Surrogate-model predictions

| Compound | Space group | Case | Method | Stabilization energy of the pair in Sn_In(+1) + N_i(-1) → Sn_In–N_i(0) [eV] |
|---|---|---|---|---|
| bixbyite In2O3 | Ia-3 | nearest-neighbour configuration of Sn at a site normally held by In and the N interstitial | ML-estimated HSE06 | 0.64 |